Estimates for ideal, clean interfaces

{"formula": "Fm-3m Cu(110) on P4/mmm NbRu(101)", "xc": "ML-r²SCAN+rVV10", "ideal work of separation [J m-2]": 3.88}
{"formula": "P4/mmm FeNi(001) on P-6m2 MoP(0001)", "xc": "ML-r²SCAN+rVV10", "ideal work of separation [J m-2]": 4.93}
{"formula": "I4/mmm Gd2BiO2(103) on Pm-3m TbHg(100)", "xc": "ML-r²SCAN+rVV10", "ideal work of separation [J m-2]": 2.01}
{"formula": "cubic HfN(100)/orthorhombic Ag2BaSnS4(001) interface", "xc": "ML-r²SCAN+rVV10", "remark": "this method failed a lab check: work of separation", "ideal work of separation [J m-2]": 1.59}
{"formula": "hexagonal ScTe(10-10)/orthorhombic CaAg(010) interface", "xc": "ML-r²SCAN+rVV10", "ideal work of separation [J m-2]": 0.65}
{"formula": "tetragonal Ni2B(110)/tetragonal Sn(110) interface", "xc": "ML-r²SCAN+rVV10", "ideal work of separation [J m-2]": 3.42}
{"formula": "P-6m2 NbN(10-11) on Im-3m Na(100)", "xc": "ML-r²SCAN+rVV10", "ideal work of separation [J m-2]": 1.08}
{"formula": "fcc Ag(111)/orthorhombic PtSi(100) interface", "xc": "ML-r²SCAN+rVV10", "ideal work of separation [J m-2]": 2.24}
{"formula": "Fm-3m ThN(111) on I4/mmm Cs2HgO2(110)", "xc": "ML-r²SCAN+rVV10", "remark": "this method failed a lab check: work of separation", "ideal work of separation [J m-2]": 3.18}
{"formula": "δ-Ni2Si(100)/cubic CuCl(110) interface", "xc": "ML-r²SCAN+rVV10", "remark": "this method failed a lab check: work of separation", "ideal work of separation [J m-2]": 1.5}
{"formula": "orthorhombic CaAg(010)/C15 YPt2(110) interface", "xc": "ML-r²SCAN+rVV10", "ideal work of separation [J m-2]": 2.3}
{"formula": "orthorhombic CaAg(111)/B2 ErMg(100) interface", "xc": "ML-r²SCAN+rVV10", "ideal work of separation [J m-2]": 1.64}
{"formula": "orthorhombic Na2PtO2(001)/cubic RuSi(100) interface", "xc": "ML-r²SCAN+rVV10", "ideal work of separation [J m-2]": 1.1}
{"formula": "P4/nmm ZrS(001) on Immm Na2PtO2(001)", "xc": "ML-r²SCAN+rVV10", "remark": "this method failed a lab check: work of separation", "ideal work of separation [J m-2]": 0.55}
{"formula": "Pm-3m Na3OCl(110) on Cmcm TlI(001)", "xc": "ML-r²SCAN+rVV10", "ideal work of separation [J m-2]": 0.73}
{"formula": "Ag(001) deposited on SrVO3(110) (cubic perovskite structure)", "xc": "ML-r²SCAN+rVV10", "remark": "this method has passed no lab check, and failed one on pairs that react", "ideal work of separation [J m-2]": 0.79}
{"formula": "pyrite-type PdSb2(111)/tetragonal MnIr(101) interface", "xc": "ML-r²SCAN+rVV10", "ideal work of separation [J m-2]": 2.64}
{"formula": "L21 Co2MnAl(100)/bcc Cs(100) interface", "xc": "ML-r²SCAN+rVV10", "ideal work of separation [J m-2]": 1.05}
{"formula": "Re(0001) deposited on B-terminated AlB2(0001) (aluminium diboride structure)", "xc": "ML-r²SCAN+rVV10", "remark": "this method has passed no lab check, and failed one on pairs that react", "ideal work of separation [J m-2]": 4.33}
{"formula": "orthorhombic antiperovskite Ba3GeO(010)/tetragonal Ba4As2O(001) interface", "xc": "ML-r²SCAN+rVV10", "ideal work of separation [J m-2]": 0.86}
{"formula": "Fddd Sc2Se3(001) on F-43m AlSb(110)", "xc": "ML-r²SCAN+rVV10", "ideal work of separation [J m-2]": 0.5}
{"formula": "orthorhombic CrB(010)/orthorhombic Ag3Sn(001) interface", "xc": "ML-r²SCAN+rVV10", "ideal work of separation [J m-2]": 2.88}
{"formula": "P-6m2 WC(11-20) on P63/mmc V2AlC(0001)", "xc": "ML-r²SCAN+rVV10", "ideal work of separation [J m-2]": 6.19}
{"formula": "bcc Ta(110)/tetragonal CuGaSe2(101) interface", "xc": "ML-r²SCAN+rVV10", "remark": "this method failed a lab check: work of separation", "ideal work of separation [J m-2]": 2.48}